Estimates, from a fitted model

For each compound: ML-estimated band gap [electron volts]; ML-estimated atomic volume [Å³/atom]; ML-estimated enthalpy of formation from the elements [eV/atom]
Cs3AsPbO8 is 2.75 19.8 -1.33
KBiP2O6 is 3.72 15.2 -2.21
LiGa0.18In0.82Te2 is 1.78 31 -0.70
InHgSe2 is 1.14 27 -0.45
Mg2As1.73P0.27O7 is 5.69 11.7 -2.26
Ba2I2O7 is 4.20 18.5 -1.63
RbNi4(BO3)3 is 3.40 10.9 -1.96
SrNb3Al2Tl9Se16 is 1.60 29 -0.77
Al0.9In0.1N is 4.96 10.9 -1.47
Cs2TiAg2Se4 is 2.02 30 -1.02
BiSCl0.94I0.06 is 1.85 26 -0.68
Bi3BTe0.94Ir0.06O9 is 2.52 13.9 -1.52
InBaTe (P21/m) is 1.03 37 -1.21
K0.95Rb0.05Cl (Fm-3m) is 8.32 32 -2.27
Bi2Se0.3S0.7I2O11 is 3.69 15.0 -0.93
MnNa4O3 is 2.34 14.6 -1.66